hexagonal CdSe(11-20) on top of orthorhombic Ca2Ge(001), fit 2 / ML-r2SCAN+rVV10 with HSE06 band edges / ΔE_v (CdSe relative to Ca2Ge): -1.8 eV
orthorhombic LiB3O5(100) on top of rhombohedral BaSnF6(01-12) / ML-r2SCAN+rVV10 with HSE06 band edges / ΔE_v (LiB3O5 relative to BaSnF6): 2.1 eV
monoclinic MgV2O6(001) on top of TiO2(100) (P4_2/mnm) / ML-r2SCAN+rVV10 with HSE06 band edges / ΔE_v (MgV2O6 relative to TiO2): -0.5 eV
cubic BaF2(111) on top of HgS(10-10) (P6_3mc) / ML-r2SCAN+rVV10 with HSE06 band edges / ΔE_v (BaF2 relative to HgS): -3.7 eV
cubic Cs2PtCl6(100) on top of orthorhombic RuP2(101) / ML-r2SCAN+rVV10 with HSE06 band edges / ΔE_v (Cs2PtCl6 relative to RuP2): -1.7 eV
orthorhombic SnS(100) on top of rhombohedral Sb2Te2Se(0001) / ML-r2SCAN+rVV10 with HSE06 band edges / ΔE_v (SnS relative to Sb2Te2Se): 0.0 eV
chalcopyrite CuAlTe2(001) on top of orthorhombic PbZrO3(001) / ML-r2SCAN+rVV10 with HSE06 band edges / ΔE_v (CuAlTe2 relative to PbZrO3): 0.0 eV
InSe(0001) (P6_3/mmc) on top of rhombohedral GeTe(11-20) / ML-r2SCAN+rVV10 with HSE06 band edges / ΔE_v (InSe relative to GeTe): -0.9 eV